Ir$_4$In$_3$Ge (R3), (11$\bar{2}$0) slab by ML-RPBE => energy of adsorption of CH$_3$ (GGA-RPBE) 0.69 eV
Ni5GeSb (Cmcm), (130) surface by ML-RPBE => E$_{ads}$(H) from RPBE -0.61 eV
PrCr$_2$Si$_2$C (P4/mmm), (001) slab by ML-RPBE => E$_{ads}$(H) from RPBE -0.32 eV
Y$_5$HfGe$_6$Pt$_3$ (C2/m), (100) slab by ML-RPBE => E$_{ads}$(N) from RPBE -0.73 eV
Ca$_2$Ni$_3$Ge$_2$ (Pmma), (001) slab by an ML model of the study of adsorption in HSE06+D4 (starting from r2SCAN's structures) => HSE06+D4 adsorption energy of hydrogen -0.73 eV
CaTi(BO$_3$)$_2$ (R$\bar{3}$), (3$\bar{1}$$\bar{2}$1) slab by an ML model of the study of adsorption in HSE06 (starting from r2SCAN's structures) => E$_{ads}$ of OH (HSE06) 2.09 eV
CoNi3Ge2 (P-1), (1-11) surface by an ML model of the study of adsorption in HSE06 (starting from r2SCAN's structures) => HSE06 adsorption energy of H -0.74 eV
YZn$_2$Si$_2$ (P$\bar{3}$m1), (10$\bar{1}$1) slab by ML-RPBE => E$_{ads}$(H) from RPBE -0.21 eV
Hf3Bi3S (I422), (101) surface by ML-RPBE => energy of adsorption of OH (GGA-RPBE) -1.72 eV
Co$_2$Rh$_2$Al (I4/mmm), (110) slab by an ML model of the study of adsorption in HSE06 (starting from r2SCAN's structures) => HSE06 adsorption energy of N -0.29 eV
La5Ni2Al (I4/mcm), (211) surface by an ML model of the study of adsorption in HSE06+D4 (starting from r2SCAN's structures) => HSE06+D4 adsorption energy of sulfur -3.82 eV
Be4GaSnPd2Rh2 (R-3m), (01-15) surface by ML-RPBE => E$_{ads}$(H) from RPBE -0.21 eV
Cu2PSe4 (I-42m), (001) surface by an ML model of the study of adsorption in HSE06 (starting from r2SCAN's structures) => HSE06 adsorption energy of H -0.08 eV
FeGa (Pm$\bar{3}$m), (100) slab by an ML model of the study of adsorption in HSE06+D4 (starting from r2SCAN's structures) => HSE06+D4 adsorption energy of hydrogen -0.52 eV
LuAuZn$_2$ (Cmcm), (131) slab by an ML model of the study of adsorption in HSE06+D4 (starting from r2SCAN's structures) => ΔE$_{ads}$(CO) at the HSE06-D4 level -1.20 eV
Cu$_9$Ag (Pmmm), (102) slab by an ML model of the study of adsorption in HSE06+D4 (starting from r2SCAN's structures) => HSE06+D4 adsorption energy of sulfur -1.64 eV
Hf$_5$ZrN$_6$ (C2/m), (10$\bar{1}$) slab by ML-r²SCAN => E$_{ads}$ of COOH (r2SCAN) -2.09 eV
Fe8Si (Fmm2), (001) surface by ML-r²SCAN => meta-GGA (r2SCAN) adsorption energy for *H -0.70 eV
Mg$_2$BaZn$_3$P$_4$ (P$\bar{3}$m1), (0001) slab by ML-RPBE => E$_{ads}$(S) from RPBE -0.03 eV
ordered MgTe$_{0.25}$S$_{0.75}$ (Pmn2$_1$), (010) slab by an ML model of the study of adsorption in HSE06+D4 (starting from r2SCAN's structures) => HSE06+D4 adsorption energy of hydrogen 1.61 eV
CrCo$_4$Ga$_5$ (P4/mmm), (001) slab by ML-r²SCAN => meta-GGA (r2SCAN) adsorption energy for *N -1.27 eV
Sr2Pd3Ga2 (Cmcm), (112) surface by ML-RPBE => E$_{ads}$(H) from RPBE -0.29 eV
RhIn$_2$ (Cmcm), (010) slab by ML-RPBE => E$_{ads}$(O) from RPBE 0.79 eV
Ti3N2 (R-3m), (10-14) surface by ML-r²SCAN => meta-GGA (r2SCAN) adsorption energy for *F -2.95 eV
Ba$_5$In$_3$HfTa$_3$O$_{18}$ (C2/m), (001) slab by ML-RPBE => E$_{ads}$(O) from RPBE 1.24 eV
HfMgAu$_2$Si$_2$ (P$\bar{6}$m2), (11$\bar{2}$0) slab by ML-RPBE => E$_{ads}$(H) from RPBE -0.30 eV
NbMnFe (Imma), (100) slab by ML-RPBE => E$_{ads}$(N) from RPBE -1.81 eV
MgGa$_2$GeN$_4$ (Pnma), (301) slab by an ML model of the study of adsorption in HSE06+D4 (starting from r2SCAN's structures) => HSE06+D4 adsorption energy of oxygen 1.64 eV
V$_5$NiGe$_2$B$_2$ (I4/mcm), (001) slab by ML-RPBE => energy of adsorption of CO (GGA-RPBE) -2.13 eV
SnHf (F$\bar{4}$3m), (111) slab by an ML model of the study of adsorption in HSE06+D4 (starting from r2SCAN's structures) => HSE06+D4 adsorption energy of oxygen -2.10 eV
Cu$_{54}$Sb$_{11}$ (P$\bar{6}$), (10$\bar{1}$0) slab by ML-RPBE => E$_{ads}$(O) from RPBE 0.68 eV
Ti$_2$Au$_2$C (P$\bar{3}$m1), (0001) slab by ML-BEEF-vdW, on RPBE's structures => O adsorption energy (BEEF-vdW) 2.36 eV